{"formula": "GeSe", "sg": "Pnma, No. 62", "case": "substitutional Al on the Ge site (AlGe), optimal growth conditions for forming the defect", "xc": "ML-r2SCAN+rVV10 with HSE06 band edges", "remark": "further charges may be stable", "formation energy with Fermi level in mid gap [eV]": 1.56}
{"formula": "Zn₂Si", "sg": "Fm3̄m, No. 225", "case": "H in an interstitial position (Hᵢ)", "xc": "an ML model of the study of a defect (r2SCAN, against HSE06's band edges)", "remark": "further charges may be stable", "defect's formation energy in mid-gap, under the growth that favours it [eV]": 1.58}
{"formula": "AgBaF₄", "sg": "C2/c, No. 15", "case": "F-site vacancy (VF), optimal growth conditions for forming the defect", "xc": "ML-r2SCAN with HSE06 band edges", "remark": "further charges may be stable", "formation energy with Fermi level in mid gap [eV]": 0.67}
{"formula": "Cd2OS", "sg": "I-42d", "case": "O vacancy, in the growth that favours it most", "xc": "ML-r2SCAN with HSE06 band edges", "remark": "further charges may be stable", "formation energy with Fermi level in mid gap [eV]": -0.38}